Predictions of a model fitted to DFT (not first-principles results).

formula; space group; system; method; remark; result
monoclinic RbAg3SeS; C2/m; Ba(Rb) defect, growth conditions most conducive to defect formation; ML-r²SCAN+rVV10 with HSE06 band edges; further charges may be stable; formation energy with Fermi level in mid gap 0.56 eV
orthorhombic PdGa; Pnma; (2 1 0) surface; ML-RPBE; -; adsorption energy of COOH by RPBE -0.15 eV
rhombohedral PrGaO3; R-3c; -; ML-r²SCANh; -; static permittivity 28.7
orthorhombic MgTi5Zn6; Immm; (1 1 2) surface; ML-DFT-r2SCAN; -; work function 4.16 eV
KTaO3/La0.5Bi0.5ScO3 heterojunction, pseudomorphic on PbZr0.5Hf0.5O3(001); -; -; an ML model of a dielectric-dependent hybrid + SOC; this method failed a lab check; electron barrier from the first layer into the second 0.88 eV
glassy S-Se-Ga (25 at.% Se and 22 at.% Ga, balance S); -; -; ML-r²SCAN+D3; a learned potential made the glass; estimated gap without tail states 1.38 eV
TmAu3Al7; R-3c; -; ML-DFT-r2SCAN; -; phonon-limited resistivity at 300 K 16.9 μΩ cm
Zn4ON2; R3m; -; ML-r²SCAN+rVV10; -; bulk modulus 151 GPa